ML estimates (not first-principles results)

melt-quenched amorphous phosphorus lanthanum titanium oxide (P0.69La0.17Ti0.14O2.26); ML-r2SCAN (remark: a learned potential made the glass); static dielectric constant 9.2
Al0.5Ga0.5As0.625Sb0.375–AlAs0.3125P0.1875Sb0.5 heterointerface grown on AlAs0.1875Sb0.8125(001); ML-HSE06 with spin–orbit coupling (remark: this method failed a lab check); hole barrier from the first layer into the second 0.25 eV